Formula & Space group & Case & Functional & Remark & Result \\
\hline
monolayer SnS on HfTe2 & - & - & ML-r2SCAN+rVV10 & - & energy per unit area to separate the interface into unrelaxed slabs 0.30 J m-2 \\
Co3 Fe1 & Imma, No. 74 & - & ML-DFT (r2SCAN) & - & Drude plasma frequency 7.10 eV \\
Ba3Ca5Mn8O24 & Pmc21 & (001) surface & ML-DFT (r2SCAN) & - & γ$_{surf}$ 1.15 J m-2 \\
amorphous Ga0.6Ta0.4O1.9 on 4H-SiC & - & - & ML-r2SCAN with hybrid band edges & a learned potential made the glass; this method failed a lab check & conduction-band offset (Ga$_{0.6}$Ta$_{0.4}$O$_{1.9}$ minus 4H-SiC) 0.30 eV \\
Ba8 Ca1 O19 Sn5 & Pc, No. 7 & single Ca ↔ Ba site swap, charge: 0 & ML-DFT (r2SCAN) & - & formation energy of a close antisite pair 0.59 eV \\
La7ScV4Mo3 & P-4m2 & - & ML-DFT (LDA) & - & compression modulus 54 GPa \\
B9 Ga24 La4(010) surface & C2/m, No. 12 & - & ML-DFT (r2SCAN) & - & OOH adsorption energy (r2SCAN) 2.22 eV \\
barium(110)–C-terminated ζ-Fe2N-type ditungsten carbide (110) interface & - & - & ML-r2SCAN+rVV10 & this method failed a lab check & ideal work of separation 2.15 J m-2 \\
Al4 Pt1 Sc1 & Cmcm, No. 63 & - & ML-DFT (r2SCAN) & - & intraband plasma energy at the r2SCAN level 4.23 eV \\
KInTe2 & Ibam & - & ML-r2SCAN+rVV10 & - & Tr(κ$_L$)/3 of the isotopically pure material at 300 K (BTE, r2SCAN functional) 1.06 W m-1 K-1 \\
SnHf8O6 & Cmm2 & - & ML-DFT (r2SCAN) & - & predicted bandgap energy 0.00 eV \\
amorphous Zr75Hf14Ba11 oxide & - & - & ML-r2SCAN with HSE06's shift & a learned potential made the glass; this method failed a lab check & predicted E$_{Tauc}$ 5.19 eV \\